Estimated by a model fitted to DFT

{"compound": "α-quartz GeO2", "space_group": "P3121", "system": "Si on Ge's site next to interstitial vanadium (V, which isn't a vacancy)", "method": "estimated HSE06 hybrid DFT", "binding energy (positive if they attract) (Si_Ge(0) + vanadium_i(+1) → Si_Ge–vanadium_i(+1)) [eV]": 0.1}
{"compound": "anatase O2Ti", "space_group": "I41/amd", "system": "pair made of Zr replacing Ti and an O vacancy", "method": "ML-predicted HSE06 hybrid DFT", "binding energy (positive if they attract) (Zr_Ti(0) + v_O(+2) → Zr_Ti–v_O(+2)) [eV]": -0.21}
{"compound": "Si-I", "system": "pair made of a substitutional N atom and interstitial Mn", "method": "ML-predicted HSE06 hybrid DFT", "binding energy (positive if they attract) (N_Si(-1) + Mn_i(+1) → N_Si–Mn_i(0)) [eV]": 2.25}
{"compound": "HfO2", "space_group": "Pca21", "system": "P on O's site next to W on Hf's site", "method": "ML-HSE06 hybrid DFT", "binding energy (positive if they attract) (Fermi level at mid-gap) [eV]": 1.86}